Estimated by a model fitted to DFT

Formula  Space group  Case  Theory  Remark  Result
monoclinic HfO2  -  Re atom occupying a Hf site paired with a Sn_Hf substitution  ML-predicted HSE06  shallow levels aren't counted  (-3/-4) level measured from the valence band maximum 5.53 eV
Ga2O3  C2/m  Cr interstitial in charge state 0, β-phase  estimated HSE06  -  migration barrier 0.35 eV